Machine-learning estimates, not calculations

Formula	Case	Functional	Remark	Result
monoclinic HfO2	Si on Hf's site next to interstitial Co	surrogate HSE06	shallow levels aren't counted	+1/0 thermodynamic level below the CBM 1.73 eV
4H-SiC	Sr on Si's site next to a vacancy of C	ML-predicted HSE06	shallow levels aren't counted	0/-1 level below the conduction band minimum 0.85 eV
α-quartz SiO2	complex of the F interstitial and a single Br atom replacing O at nearest-neighbour separation	ML-estimated HSE06	shallow levels aren't counted	0/-2 level below the conduction band minimum 0.93 eV